Estimated by a model fitted to DFT

At the ML-estimated HSE06 level, the Ga_C-K_i complex in 4H-SiC (remark: shallow levels aren't counted) shows a location of ε(+1/0) above the valence band edge of 0.79 eV. At the ML-estimated HSE06 level, substitutional selenium on the oxygen sublattice paired with a vacancy on the hafnium site in monoclinic HfO2 (remark: shallow levels aren't counted) shows an energy of the +4/+2 transition above the valence band top of 1.49 eV. According to estimated HSE06, a H atom at an interstitial site beside an extra, interstitial Ga atom in wurtzite GaN has an energy released by the reaction Ga_i(+1) + H_i(+1) → Ga_i–H_i(+2) of 1.2 eV. At the estimated HSE06 level, Ge at a site normally held by Al and the Ga-on-O substitution on neighbouring sites in corundum (Al2O3) shows a charge-conserving binding energy for Ga_O(0) + Ge_Al(+1) → Ga_O–Ge_Al(+1) of 1.11 eV.